Output of a DFT surrogate for possibly hypothetical materials (not calculations):

Task: estimate the ML-r²SCAN result for Mg4MnRu3 (P4/mmm).
Answer: Curie Weiss temperature 33 K

Q: What does ML-r²SCAN give for Na5OsO2S (P4/mmm)?
A: The mean sound speed is 2.71 km/s.

Q: What does ML-r²SCAN give for NbTa2W3Mo6 (Cmmm)?
A: The absorption of a small sphere in water (700 to 1350 nm) is 4.00 μm²/μm³.

Task: estimate the ML-r²SCAN result for orthorhombic ZrScSi<sub>4</sub> (zirconium scandium silicide) (Amm2).
Answer: permittivity at 633 nm (ε2) 22.4

Q: What does ML-r2SCAN+rVV10 give for monoclinic LiMn<sub>2</sub>NiSe<sub>4</sub> (lithium manganese nickel selenide) (C2/m)?
A: The Debye temperature is 304 K.

Q: What does ML-r²SCAN give for rhombohedral Ti<sub>2</sub>Ag<sub>2</sub>Sn intermetallic (R-3m)?
A: The absorption of a small sphere in water (400 to 700 nm) is 15.6 μm²/μm³.

Q: What does ML-r2SCAN+rVV10 give for triclinic C<sub>40</sub>H<sub>24</sub>F<sub>4</sub>Y<sub>2</sub>Co<sub>8</sub>Th<sub>2</sub> (P-1)?
A: The magnetisation is 0.011 T.

Task: estimate the ML-r²SCAN result for Sn2NiZr (P4mm).
Answer: resistivity times mean free path 14.0 ×10⁻¹⁶ Ω m²

Task: estimate the ML-r²SCAN result for rhombohedral silver cyanide (R3m).
Answer: volume 17.9 Å³ per atom

Task: estimate the ML-r2SCAN+rVV10 result for monoclinic Pb<sub>15</sub>FeS<sub>48</sub> (lead iron sulfide) (Cm).
Answer: predicted least direct gap 0.57 eV

Task: estimate the ML-r²SCAN result for triclinic C1 Cu2 Se3 Sn1 Zn1 (P1).
Answer: cohesive energy with spin-orbit coupling 3.57 eV/atom

Q: What does ML-r2SCAN+rVV10 give for Ge6H6ClNb3O2 (Pc)?
A: The distance to the next valence band is 0.060 eV.

Q: What does ML-r²SCAN give for tetragonal MgPtGe<sub>4</sub> (magnesium platinum germanide) (I4/mcm)?
A: The mean interband ε2 from 800 to 2500 nm is 39.6.

Task: estimate the ML-r2SCAN with HSE06 band edges result for the RuB<sub>2</sub>/O-terminated diamond(110) contact (remark: this method failed a lab check).
Answer: hole barrier 2.16 eV

Task: estimate the ML-r²SCAN result for trigonal Ta<sub>2</sub>W<sub>3</sub>Mo<sub>4</sub> intermetallic (P-3m1).
Answer: magnon bandwidth 278 meV

Task: estimate the ML-r²SCAN result for Ni8Bi (I4/mmm).
Answer: density 10.4 g/cm³

Task: estimate the ML-r2SCAN+rVV10 shifted to the HSE06 gap result for triclinic C<sub>16</sub>H<sub>16</sub>BeCl<sub>2</sub>O<sub>3</sub> (P-1).
Answer: Abbe number 21.4

Task: estimate the ML-r2SCAN+rVV10 result for monoclinic Cl1 Cu1 Pb1 Se1 (P2<sub>1</sub>/c) (at a temperature of 300 K).
Answer: isochoric heat capacity 1.70 MJ/(m³ K)

Q: What does ML-r2SCAN+rVV10 shifted to the HSE06 gap give for trigonal Cl1 H2 I3 In2 (P3m1)?
A: The Abbe number is 11.0.

Task: estimate the ML-r2SCAN+U result for tetragonal Fe3 Ni6 O12 P1 (I4/m).
Answer: net magnetic moment 0.005 μB per atom

Q: What does ML-r2SCAN + spin-orbit coupling give for tetragonal F6 Hg4 O1 (P4<sub>2</sub>/nmc)?
A: The r2SCAN gap with the coupling is 0.71 eV.

Task: estimate the ML-r2SCAN shifted to the HSE06 gap result for triclinic Be4 Nd7 O21 Si2 Ta1 (P1).
Answer: onset of direct absorption at 10 per μm 6.48 eV

Q: What does ML-r²SCAN give for cubic Mn<sub>3</sub>Sr intermetallic (Pm-3n)?
A: The interband ε2 (1 eV) is 25.8.

Q: What does ML-HSE06 + spin-orbit coupling give for Si0.5625Ge0.4375/Si0.15625Ge0.84375 on Si0.25Ge0.75(001)?
A: The predicted first layer's gap is 0.79 eV.